Rough figures, taken from calculations and perturbed at random

The complex formed by a Ca-for-Ga substitution and a Fe-for-Ga substitution in GaN was studied in approximate HSE06 hybrid DFT, where its transition level ε(0/−) measured from the VBM equals 0.47 eV.

Within approximate HSE06 hybrid DFT, the complex formed by a Mo-for-W substitution and a Se-site vacancy in 2H-WSe2 is found to have a transition level ε(0/−) measured from the VBM of 0.67 eV.

The complex formed by a N-for-O substitution and a Ti-for-Hf substitution in monoclinic ordered Hf0.5Zr0.5O2 in Pc, #7 (modeled as an ordered alloy) was studied in approximate HSE06 hybrid DFT (remark: the host may rearrange around N_O–Ti_Hf(+5)), where its transition level ε(5+/3+) measured from the VBM equals 1.37 eV.

A Ge-site vacancy in zincblende Si0.5Ge0.5 in F-43m, #216 (modeled as an ordered alloy) was studied in approximate HSE06 hybrid DFT (remark: v_Ge(-2) can rearrange into a lower defect; v_Ge(-3) can rearrange into a lower defect), where its transition level ε(2−/3−) measured from the VBM equals 1.52 eV.

Within approximate HSE06 hybrid DFT, S on Si's site next to a vacancy of Si in diamond cubic Si in Fd-3m (remark: at or just beyond a band edge in HSE06) is found to have a transition level ε(2+/+) measured from the VBM of 0.3 eV.

The complex formed by a N-for-Se substitution and a N-for-Se substitution in ZnSe was studied in approximate HSE06 hybrid DFT (remark: the host may rearrange around N_Se–N_Se(+2)), where its transition level ε(2+/2−) measured from the VBM equals 0.65 eV.

Within approximate HSE06 hybrid DFT, Ge on Al's site next to interstitial H in alpha-Al2O3 in R-3c is found to have a transition level ε(0/−) measured from the VBM of 6.46 eV.

Within approximate HSE06 hybrid DFT, the complex formed by a Si-for-La substitution and an O self-interstitial in hexagonal La2O3 in P-3m1, #164 is found to have a transition level ε(3+/2+) measured from the VBM of 0.89 eV.

Ag on Zn's site next to Sn on Zn's site in wurtzite ZnO in P63mc was studied in approximate HSE06 hybrid DFT (remark: at or just beyond a band edge in HSE06), where its transition level ε(+/0) measured from the VBM equals 2.49 eV.

Ti on Hf's site next to Zr on Hf's site in HfO2 in Pca21 was studied in approximate HSE06 hybrid DFT, where its transition level ε(−/2−) measured from the VBM equals 4.95 eV.

The complex formed by an Al-for-Si substitution and a N-for-O substitution in zircon-type HfSiO4 was studied in approximate HSE06 hybrid DFT (remark: Al_Si–N_O(+6) has rearranged away from the named sites; Al_Si–N_O(+6) may not be converged; Al_Si–N_O(+4) has rearranged away from the named sites), where its transition level ε(6+/4+) measured from the VBM equals 0.57 eV.

Within approximate HSE06 hybrid DFT, a Sc-for-Si substitution in 4H-SiC in P6_3mc, #186 is found to have a transition level ε(0/−) measured from the VBM of 0.16 eV.